ML-r2SCAN+rVV10 gives a palladium silicide (10-10)/cesium(110) stack (remark: this method failed a lab check) an interface separation energy of 1.1 J/m².

ML-r2SCAN+rVV10 predicts that a barium zirconate (100)/tin dioxide (100) stack (remark: this method failed a lab check) has an interface separation energy of 1.3 J/m².

ML-r2SCAN+rVV10 predicts that Fm-3m LiF(100) on Fm-3m LaP(100) (remark: this method failed a lab check) has an interface separation energy of 0.4 J/m².

ML-r2SCAN+rVV10 gives P-421m BaSe3(001) on Cmcm InBr(010) (remark: this method failed a lab check) an interface separation energy of 0.3 J/m².

ML-r2SCAN+rVV10 gives a cubic lanthanum(100)/bismuth oxyselenide (101) stack (remark: this method failed a lab check) an interface separation energy of 2.7 J/m².

ML-r2SCAN+rVV10 predicts that a TbHg(100)/magnesium selenide (100) stack (remark: this method failed a lab check) has an interface separation energy of 1.3 J/m².

ML-r2SCAN+rVV10 gives a Co2FeAl(100)/tungsten trioxide (001) stack (remark: this method failed a lab check) an interface separation energy of 1.7 J/m².

ML-r2SCAN+rVV10 predicts that an indium arsenide (110)/aluminum nitride (10-10) stack, fit 2 (remark: this method failed a lab check) has an interface separation energy of 1.0 J/m².